Approximate values: calculated results with some random noise added.

Approximate r²SCAN puts the metastable transition level above valence band (-1/-2) for the complex formed by interstitial O and a Si atom occupying a Hf lattice site in monoclinic ordered Hf$_{0.5}$Zr$_{0.5}$O$_2$ (Pc, atomically ordered alloy) at 0.94 eV.
Approximate HSE06 metastable transition level above valence band (-1/-2) for the complex formed by a vacant Al site and an Y atom occupying an Al lattice site in alpha-aluminum oxide (remark: Y_Al–v_Al can rearrange into a lower defect): about 2.19 eV.
Approximate HSE06 metastable transition level above valence band (+3/+2) for the complex formed by a N atom occupying an O lattice site and a Mg atom occupying a Zn lattice site in zinc(II) oxide (ZnO) (remark: the host may rearrange around Mg_Zn–N_O(+3)): about 1.3 eV.
This section concerns the complex formed by a vacant O site and a Mg atom occupying a Hf lattice site in monoclinic ordered Hf$_{0.5}$Zr$_{0.5}$O$_2$ (Pc, atomically ordered alloy) (remark: the host may rearrange around Mg_Hf–v_O(+2); a lower state of Mg_Hf–v_O(+2) may be missing), whose metastable transition level above valence band (+2/+1) in approximate HSE06 is about 1.16 eV.
Based on approximate HSE06, the metastable transition level above valence band (0/-1) for the complex formed by a vacant O site and a Ga atom occupying a Zr lattice site in monoclinic zirconium dioxide (P2$_1$/c) is estimated at 3.22 eV.
Next is N on O's site in bixbyite In2O3 (Ia-3), where approximate HSE06 puts the metastable transition level above valence band (+1/0) at 1.6 eV.
In the case of the complex formed by a vacant Al site and a Mg atom occupying an Al lattice site in aluminum nitride (AlN) (remark: Mg_Al–v_Al(+2) can rearrange into a lower defect; the host may rearrange around Mg_Al–v_Al(+2); Mg_Al–v_Al can rearrange into a lower defect), the metastable transition level above valence band (+2/+1) from approximate PBE0 is 0.78 eV.
